Estimates for ideal, clean interfaces

| Formula | Method | Remark | Ideal work of separation (W_sep) [J m-2] |
|---|---|---|---|
| hexagonal Pt2B(0001) deposited on cubic Li2Te(111) | estimated r²SCAN+rVV10 | this method failed a lab check: work of separation | 1.3 |